Surrogate-model predictions

Formula  Functional  Remark  Work of separation W$_{sep}$ [J/m²]
V$_2$AlC(0001) on a BaCu$_4$S$_3$(010) substrate  estimated r2SCAN+rVV10  this method failed a lab check: work of separation  2.46